Estimated by a model fitted to DFT

orthorhombic diniobium carbide (100) on a tetragonal K<sub>2</sub>HgO<sub>2</sub>(001) substrate by ML-r2SCAN+rVV10 (remark: this method failed a lab check: work of separation) => work of separation W<sub>sep</sub> 2.6 J/m²
calcium(001)/indium tantalate (010) (wolframite type) interface by ML-r2SCAN+rVV10 (remark: this method failed a lab check: a work of adhesion's change between two substrates) => work of separation W<sub>sep</sub> 2.7 J/m²
I4/mmm NbGa3(112) on Fm-3m Cs2PbCl6(100) by ML-r2SCAN+rVV10 (remark: this method failed a lab check: work of separation) => work of separation W<sub>sep</sub> 0.4 J/m²
cubic tantalum nitride (100) on a cubic scandium antimonide (100) substrate by ML-r2SCAN+rVV10 => work of separation W<sub>sep</sub> 1.3 J/m²
hexagonal potassium bismuthide (0001) on a trigonal tin disulfide (0001) substrate by ML-r2SCAN+rVV10 => work of separation W<sub>sep</sub> 0.6 J/m²
magnesium(0001)/potassium magnesium fluoride (110) (cubic perovskite type) interface by ML-r2SCAN+rVV10 (remark: this method failed a lab check: a work of adhesion's change between two substrates) => work of separation W<sub>sep</sub> 0.5 J/m²
hexagonal ruthenium(10-11) on a cubic SrMg(100) substrate by ML-r2SCAN+rVV10 => work of separation W<sub>sep</sub> 2.9 J/m²
CuPd(110)/niobium monoboride (010) (CrB type) interface by ML-r2SCAN+rVV10 (remark: this method has passed no lab check, and failed one on pairs that react) => work of separation W<sub>sep</sub> 4.2 J/m²
chalcopyrite CaGeN<sub>2</sub>(001) on a cubic gallium arsenide (110) substrate by ML-r2SCAN+rVV10 => work of separation W<sub>sep</sub> 1.2 J/m²
barium(110)/calcium zirconate (001) (orthorhombic perovskite type) interface by ML-r2SCAN+rVV10 (remark: this method failed a lab check: a work of adhesion's change between two substrates) => work of separation W<sub>sep</sub> 0.8 J/m²
Ba(110) on Ta2C(01−12) (anti-CdI2 structure) by ML-r2SCAN+rVV10 (remark: this method has passed no lab check, and failed one on pairs that react) => work of separation W<sub>sep</sub> 1.8 J/m²
hexagonal niobium disilicide (0001) on a cubic Co<sub>2</sub>MnSi(211) substrate by ML-r2SCAN+rVV10 => work of separation W<sub>sep</sub> 4.4 J/m²
cubic calcium selenide (100) on a hexagonal silicon nitride (10-10) substrate by ML-r2SCAN+rVV10 => work of separation W<sub>sep</sub> 1.2 J/m²
P6/mmm TiB2(10-11) on Fm-3m Ir(111) by ML-r2SCAN+rVV10 => work of separation W<sub>sep</sub> 4.7 J/m²
hexagonal tungsten diboride (10-12) on a cubic TbHg(110) substrate by ML-r2SCAN+rVV10 => work of separation W<sub>sep</sub> 2.8 J/m²
Fm-3m ScSb(100) on C2/m BiSe2(100) by ML-r2SCAN+rVV10 (remark: this method failed a lab check: work of separation) => work of separation W<sub>sep</sub> 0.9 J/m²
tetragonal HgCdTe<sub>2</sub>(100) [zincblende (110)] on a tetragonal magnesium fluoride (110) substrate by ML-r2SCAN+rVV10 => work of separation W<sub>sep</sub> 0.5 J/m²
zirconium(0001)/lanthanum gallate (120) (orthorhombic perovskite type) interface by ML-r2SCAN+rVV10 (remark: this method failed a lab check: a work of adhesion's change between two substrates) => work of separation W<sub>sep</sub> 2.9 J/m²
antifluorite potassium telluride (110) on an orthorhombic perovskite yttrium scandate (001) substrate by ML-r2SCAN+rVV10 => work of separation W<sub>sep</sub> 0.9 J/m²
orthorhombic scandium monogermanide (010) on a cubic potassium oxide (111) substrate by ML-r2SCAN+rVV10 (remark: this method failed a lab check: work of separation) => work of separation W<sub>sep</sub> 0.6 J/m²
A15 tungsten(110) on an orthorhombic gadolinium aluminate (100) substrate by ML-r2SCAN+rVV10 (remark: this method failed a lab check: work of separation) => work of separation W<sub>sep</sub> 2.7 J/m²
Pnnm CrB4(101) on Fd-3m MgSc2S4(100) by ML-r2SCAN+rVV10 (remark: this method failed a lab check: work of separation) => work of separation W<sub>sep</sub> 1.3 J/m²
cubic Laves phase YRh<sub>2</sub>(110) on a rhombohedral Ag<sub>3</sub>AsSe<sub>3</sub>(11-20) substrate by ML-r2SCAN+rVV10 (remark: this method failed a lab check: work of separation) => work of separation W<sub>sep</sub> 2.2 J/m²
L12 trinickel silicide (111) on a cubic ScPd<sub>3</sub>(111) substrate by ML-r2SCAN+rVV10 => work of separation W<sub>sep</sub> 3.6 J/m²
tantalum(110)/silicon nitride (0001) (α-silicon nitride structure) interface by ML-r2SCAN+rVV10 (remark: this method failed its lab check) => work of separation W<sub>sep</sub> 3.2 J/m²
rhombohedral ZnPdF<sub>6</sub>(01-12) on an orthorhombic Ca<sub>3</sub>VN<sub>3</sub>(100) substrate by ML-r2SCAN+rVV10 => work of separation W<sub>sep</sub> 4.8 J/m²
trigonal titanium ditelluride (0001) on a zinc-blende boron nitride (111)B substrate by ML-r2SCAN+rVV10 (remark: this method failed a lab check: work of separation) => work of separation W<sub>sep</sub> 0.7 J/m²
nickel(111)/scandium disilicate (110) (thortveitite type) interface by ML-r2SCAN+rVV10 (remark: this method failed a lab check: a work of adhesion's change between two substrates) => work of separation W<sub>sep</sub> 1.1 J/m²
hexagonal titanium(10-10) on a tetragonal dimolybdenum boride (101) substrate by ML-r2SCAN+rVV10 => work of separation W<sub>sep</sub> 5.2 J/m²
face-centered cubic gold(100) on an orthorhombic osmium diphosphide (101) substrate by ML-r2SCAN+rVV10 (remark: this method failed a lab check: work of separation) => work of separation W<sub>sep</sub> 2.3 J/m²
Pm-3m Pd3Sn(100) on Pm-3m TiRe(110) by ML-r2SCAN+rVV10 => work of separation W<sub>sep</sub> 4.5 J/m²
orthorhombic Ag<sub>3</sub>Sn(100) on a bct indium(101) substrate by ML-r2SCAN+rVV10 => work of separation W<sub>sep</sub> 1.3 J/m²